Output of a DFT surrogate for known or invented materials (not simulated directly).

| Crystal | Symmetry | Functional | Formation energy [eV per atom] |
|---|---|---|---|
| Pr2Rh3Sn | R-3m | ML-r2SCAN | -0.78 |
| ZnTcO3F3 | P21 | ML-r2SCAN+rVV10 | -2.01 |